Estimated by a model fitted to DFT

The H_C-P_Si pair in 4H-SiC [P63mc] was studied in ML-estimated HSE06 (remark: shallow levels aren't counted), where its depth of the +1/0 level below the CBM equals 2.5 eV. Within ML-HSE06, a complex of Ta replacing a Hf atom and an extra, interstitial Fe atom in monoclinic HfO2 (remark: shallow levels aren't counted) is found to have a thermodynamic charge transition level (-2/-3) from the valence band of 5.68 eV. Interstitially diffusing Au carrying total charge +3 in Al2O3 [R-3c] (corundum) was studied in ML-estimated r2SCAN, where its migration enthalpy equals 2.54 eV. Fe substituting for Ga and Hf at a site normally held by Ga side by side in wurtzite GaN was studied in ML-estimated HSE06, where its binding energy (positive if they attract) (Fe_Ga(0) + Hf_Ga(+1) → Fe_Ga–Hf_Ga(+1)) equals 0.09 eV.